# Estimates from a network trained on simulations for known or invented materials (not calculations)

Task: estimate the ML-r2SCAN+U result for Lu4Si2Ni5GeO17 (space group P21/c).
Answer: largest atomic moment 1.67 μB